## Co6O7 (C2/m)
ML-r2SCAN results
mean κ_lat at 300 K with no phonon–isotope scattering (r2SCAN phonon BTE): 15.0 W/mK

## Hg2SeS4 (C2)
ML-r2SCAN+rVV10 results
mean κ_lat at 300 K with no phonon–isotope scattering (r2SCAN phonon BTE): 0.86 W/mK

## In11Ag6Bi3S21O3 (C2)
ML-r2SCAN+rVV10 results
mean κ_lat at 300 K with no phonon–isotope scattering (r2SCAN phonon BTE): 0.52 W/mK

## Li2PtPoO6 (Pnn2), at 300 K
ML-r2SCAN results
isotopically pure κ_ph: 5.5 W/mK

## K6Na3ZrSc2Bi6 (P-1)
ML-r2SCAN+rVV10 results
mean κ_lat at 300 K with no phonon–isotope scattering (r2SCAN phonon BTE): 0.57 W/mK

## MnFe2TiO6 (Pna21), at 300 K
ML-r2SCAN+U results
isotopically pure κ_ph: 5.0 W/mK

## Sr2Ca4BeZn2O9 (Cm), at 300 K
ML-r2SCAN results
isotopically pure κ_ph: 2.79 W/mK

## K2CeLu2Ag2S7 (P-1), at 300 K
ML-r2SCAN+rVV10 results
isotopically pure κ_ph: 1.38 W/mK

## Hf3O3N2 (Cm), at 300 K
ML-r2SCAN results
isotopically pure κ_ph: 14.3 W/mK

## KZnAuSe2 (Cmme), at 300 K
ML-r2SCAN+rVV10 results
isotopically pure κ_ph: 0.70 W/mK

## BeSi2Sb2 (P1)
ML-r2SCAN results
mean κ_lat at 300 K with no phonon–isotope scattering (r2SCAN phonon BTE): 38 W/mK

## LaAl3Te6 (P2/c), at 300 K
ML-r2SCAN+rVV10 results
isotopically pure κ_ph: 0.94 W/mK